Estimates, from a fitted model

# ML-estimated refractive index; ML-estimated bulk modulus [GPa]
Na2SrS2O8 is 1.5 47.2
Cs₆Ti₃CdI₂₀ is 2.3 12.3
P6₃mc Al₀.₈₅Ga₀.₁₅N is 2.1 204
LaBiO₃ is 2.3 74
Sc₀.₉₅Gd₀.₀₅Cl₃ is 1.8 17.7
Cs₅LuW₄O₁₆ is 1.8 33.6
CsSeF₅ is 1.4 11.2
SbCSeF₁₁ is 1.4 10.9
KGdSb2O8 is 1.9 95
Ti₆Be₃Fe₂O₁₈ is 2.3 196
V₃SbO₉ is 2.2 59
ErIrI6 is 2.5 14.7
LiGaTiO4 is 2.0 133
Fe₆Si₂Ge₃O₁₆ is 1.9 125
KH₃WO₅ is 1.7 25.5
SbOBr3 is 2.1 12.0
P2₁/c Re₂Hg₃Cl₈ is 2.1 17.5
K₂V₄Zn₄O₁₅ is 1.8 46.0
I4₁/amd NdTbTa₂S₈ is 3.0 79
SrRh₂O₄ is 2.6 174
P63mc Zn1.98Hg0.02Mo3O8 is 2.5 170
Ag₆Ti₂O₇ is 2.4 93
Rb₂TiF₆ is 1.5 24.2
Ca₀.₃₅Sr₀.₃₁₆₈Ba₀.₃₂Pb₀.₀₁₃₂F₂ is 1.5 64